Estimated by a model fitted to DFT

c-Si, one Sb atom in place of a host Si atom with an interstitial Na atom as its nearest neighbour
functional: surrogate HSE06
reaction energy gain for Sb_Si(+1) + Na_i(+1) + 2 e⁻ → Sb_Si–Na_i(0): -0.05 eV

zinc-blende ZnSe (F-43m), W on Zn's site next to interstitial Cr
functional: ML-predicted HSE06
binding energy (Fermi level at the valence band's top): -1.14 eV

α-quartz GeO2 (P3121), nearest-neighbor pair of Ga substituting for Ge and Ga substituting for Ge
functional: ML-HSE06
binding energy (positive if they attract) (Ga_Ge(0) + Ga_Ge(+1) → Ga_Ge–Ga_Ge(+1)): 1.18 eV

wurtzite GaN (P63mc), nearest-neighbor pair of substitutional zirconium on the gallium sublattice and fluorine on the nitrogen site
functional: ML-predicted HSE06
binding energy (Fermi level at the valence band's top): -1.03 eV

bixbyite In2O3 (Ia-3), first-neighbour pair formed by the C-on-O substitution and substitutional Te on the O site
functional: estimated HSE06
complex binding energy, C_O(+6) + Te_O(+2) → C_O–Te_O(+8): -2.01 eV

zinc-blende InP, Be substituting for In next to an In interstitial
functional: estimated HSE06
binding energy (positive if they attract) (Fermi level at the valence band's top): 1.83 eV

zircon (ZrSiO4), V_Zr defect directly beside Mn substituting for Si
functional: ML-estimated HSE06
E_B (neutral): 2 eV

cuprite Cu2O, interstitial Li as a nearest neighbour of substitutional Si on the Cu site
functional: surrogate HSE06
complex binding energy with E_F at the valence band's top: -1.34 eV

monoclinic HfO2 (P21/c), 1NN complex of a single W atom replacing Hf with a single Cr interstitial
functional: ML-HSE06
charge-conserving binding energy for W_Hf(0) + Cr_i(0) → W_Hf–Cr_i(0): 0.62 eV

hafnon, HfSiO4, nearest-neighbor pair of In replacing a Si atom and Be on the Hf site
functional: ML-predicted HSE06
binding energy (positive if they attract) (Be_Hf(-2) + In_Si(-1) → Be_Hf–In_Si(-3)): -0.08 eV

β-Ga2O3 (C2/m), Mo_Ga-Zr_Ga complex
functional: surrogate HSE06
binding energy (positive if they attract) (Mo_Ga(0) + Zr_Ga(+1) → Mo_Ga–Zr_Ga(+1)): 0.08 eV

B4 ZnO, substitutional Ag on the Zn site next to one Ti atom in place of a host Zn atom
functional: ML-predicted HSE06
binding energy for E_F pinned at the valence band's top: 0.01 eV